Predictions of a model fitted to DFT for known or invented materials (not calculations):

BiGa<sub>2</sub>CrO<sub>6</sub> (C2/c, no. 15) by ML-r2SCAN+U => formation energy -1.98 eV per atom
Ge<sub>2</sub>TeS (R3m, no. 160), S<sub>Te</sub> defect, in the growth limit that most favours this defect by ML-r2SCAN+rVV10 with HSE06 band edges (remark: further charges may be stable) => formation energy with Fermi level in mid gap -0.02 eV
YTeF (P2<sub>1</sub>/m, no. 11), v<sub>F</sub> defect by ML-DD-RSH-CAM (remark: further charges may be stable) => transition level above valence band (+1/0) 2.11 eV
tellurium dioxide (TeO<sub>2</sub>) (Fdd2, no. 43), H<sub>i</sub> defect, in the growth limit that most favours this defect by ML-r2SCAN with HSE06 band edges (remark: further charges may be stable) => formation energy with Fermi level in mid gap 0.65 eV
CoMnSeO6 (C2/c) by ML-r2SCAN+U => bulk modulus 180 GPa
SrZr<sub>0.25</sub>Ti<sub>0.75</sub>O<sub>3</sub>/K<sub>0.5</sub>Ag<sub>0.5</sub>Ta<sub>0.5</sub>Nb<sub>0.5</sub>O<sub>3</sub> interface (substrate: SrTiO<sub>3</sub>(001)) by an ML model of a dielectric-dependent hybrid with spin–orbit coupling (remark: this method failed a lab check) => electron barrier from the first layer into the second -0.36 eV
TiAu4C4 (P6/mmm) by ML-r2SCAN, quasi-harmonic to first order => mean linear thermal expansion at 300 K by r2SCAN 9.9 10⁻⁶/K
nickel oxide (NiO) (Cmcm, no. 63), (130)-oriented surface by an ML model of the study of adsorption in HSE06+D4 (starting from r2SCAN's structures) => adsorption energy of N by HSE06+D4 2.39 eV
C<sub>10</sub>H<sub>14</sub>N<sub>2</sub>O<sub>3</sub> (P-1, no. 2), v<sub>O</sub> defect, in the growth limit that most favours this defect by ML-r2SCAN with HSE06 band edges (remark: further charges may be stable) => formation energy with Fermi level in mid gap 0.60 eV
Cs<sub>2</sub>MgO<sub>2</sub> (Ibam, no. 72) by ML-r2SCAN meta-GGA => predicted band gap 3.11 eV
amorphous Si41Sr33Y16Ti10 oxide by ML-r2SCAN meta-GGA (remark: a learned potential made the glass) => formation energy -3.27 eV/atom
V<sub>2</sub>LaIn (R-3m, no. 166) by ML-r2SCAN meta-GGA => plasma frequency 2.21 eV
TiTa<sub>3</sub>V<sub>8</sub> (P3m1, no. 156), (11-20)-oriented surface by ML-r2SCAN meta-GGA => work function 3.85 eV
a-(Y<sub>2</sub>O<sub>3</sub>)<sub>0.266</sub>(SiO<sub>2</sub>)<sub>0.443</sub>(ZrO<sub>2</sub>)<sub>0.291</sub> by ML-r2SCAN+rVV10 (remark: a learned potential made the glass) => density 4.37 g/cm³
epsilon-gallium selenide, N<sub>Se</sub> defect, in the growth limit that most favours this defect by ML-r2SCAN+rVV10 with HSE06 band edges (remark: further charges may be stable) => formation energy with Fermi level in mid gap 1.41 eV
RaPb<sub>2</sub>TeSe<sub>2</sub> (P-3m1, no. 164), (01-12)-oriented surface by ML-r2SCAN meta-GGA => ionization potential 4.48 eV
V<sub>4</sub>Hf<sub>2</sub>C<sub>3</sub>Sb<sub>3</sub> (C2/c, no. 15) by ML-r2SCAN meta-GGA => plasma frequency 2.70 eV
BaCaGeO<sub>4</sub> (P4/mmm, no. 123) by ML-r2SCAN meta-GGA => hole mass 2.00 m_e
CrOsO<sub>4</sub> (P2<sub>1</sub>/c, no. 14), 300 K by ML-r2SCAN meta-GGA => isotopically pure lattice thermal conductivity 30.2 W/(m K)
Ba<sub>3</sub>Ac<sub>2</sub>GdAg<sub>3</sub>S<sub>9</sub> (Pnnm, no. 58) by ML-r2SCAN+rVV10 => bulk modulus 55 GPa
β-Al0.5Ga1.5O3/β-Al0.75In0.5Ga0.75O3 on β-Al0.75Ga1.25O3(−201) by an ML model of a dielectric-dependent hybrid with spin–orbit coupling (remark: this method failed a lab check) => electron barrier from the first layer into the second -0.24 eV
ML Bi<sub>2</sub>Se<sub>3</sub>/Tl (0001) by ML-r2SCAN+rVV10 with HSE06 band edges (remark: this method failed a lab check) => electron barrier -0.89 eV
PbY<sub>2</sub>S<sub>4</sub> (Fm-3m, no. 225), temperature: 300 by ML-r2SCAN+rVV10 => mean lattice thermal conductivity with one isotope of each element at 300 K by the Boltzmann equation in r2SCAN 2.20 W/(m K)
CaCoN (Cmcm) by ML-r2SCAN meta-GGA => predicted band gap 0.00 eV
amorphous P<sub>0.9</sub>Be<sub>0.1</sub>O<sub>2.35</sub>–ML MoS<sub>2</sub> interface by ML-r2SCAN with hybrid band edges (remark: a learned potential made the glass; this method failed a lab check) => electron barrier 2.79 eV
Si<sub>2</sub>Ag<sub>24</sub>W<sub>3</sub>S<sub>22</sub> (Pna2<sub>1</sub>, no. 33) by ML-r2SCAN meta-GGA => hole mass 3.14 m_e
Sr<sub>3</sub>Ga<sub>2</sub>O<sub>6</sub> (P2<sub>1</sub>/c, no. 14), (10-2)-oriented surface by ML-r2SCAN meta-GGA => ionization potential 4.66 eV
Hf<sub>2</sub>RuAu (P4/nmm, no. 129), (111)-oriented surface by ML-r2SCAN meta-GGA => work function 3.95 eV
VB3IrRu4C3 (P-6m2) by ML-r2SCAN meta-GGA => bulk modulus 347 GPa
a-(Al<sub>2</sub>O<sub>3</sub>)<sub>0.397</sub>(SiO<sub>2</sub>)<sub>0.473</sub>(La<sub>2</sub>O<sub>3</sub>)<sub>0.13</sub> by ML-r2SCAN meta-GGA (remark: a learned potential made the glass) => static dielectric constant 9.5
scandium (Sc) (Im-3m, no. 229), dilute Mn solute by ML-r2SCAN meta-GGA => heat of solution from its element 0.19 eV
Sr3Hf2O7 (I4/mmm) by ML-r2SCANh (remark: without LO-TO splitting) => highest zone-center phonon frequency 750 cm⁻¹